Properties predicted by machine learning (not first-principles results)

At the ML-r2SCAN+U level, trigonal YbMg8V3O12(11-20) surface (space group P-3m1, trigonal) (from the bulk band edges) shows an ionization energy of 2.65 eV.
At the ML-r2SCAN+rVV10 with HSE06 band edges level, Ga on Ca's site in CaBe5P4 (space group P2/m) (in the growth that favours it most) (remark: further charges may be stable) shows a formation energy with Fermi level in mid gap of 1.41 eV.
According to ML-r²SCAN, ErZn12 on AlGaN2(000-1) has an interface energy of 1.39 J/m².
At the ML-r2SCAN, with HSE06's ε∞ level, La8Gd10Ti2O31 (space group Pna21) shows a static permittivity of 21.1.
According to ML-r²SCAN, RhBi on Si(001), with segregated Mg has an interface energy of -0.45 J/m².
At the ML-HSE06 level, orthorhombic Cs2AsH (space group Cmcm, orthorhombic) shows an estimated band gap of 1.61 eV.
According to ML-r2SCAN with HSE06 band edges, a H interstitial defect in trigonal Ti6V4Ge3O28 (space group P3m1, trigonal) (remark: further charges may be stable) has a transition level above valence band (+1/0) of 3.02 eV.
According to ML-r²SCAN, monoclinic VZn6In2Ir4Se2 (space group P2_1/c, monoclinic) has a plasma frequency of 2.27 eV.
According to ML-r2SCAN with HSE06's shift, a-Te0.61Se0.33Ga0.06 (remark: a learned potential made the glass; this method failed a lab check) has an estimated Tauc gap of 0.63 eV.
According to ML-PBEsol, tetragonal La4Ir (space group I4_1/amd, tetragonal) has a phonon-limited resistivity at 300 K of 171 μΩ cm.
According to ML-r2SCAN and r2SCAN+rVV10, rhombohedral NaYS2 (space group R-3m, rhombohedral) has a static permittivity of 12.0.
At the ML-r²SCAN level, niobium deposited on Ga2AsSb(001) shows an interface energy of 0.20 J/m².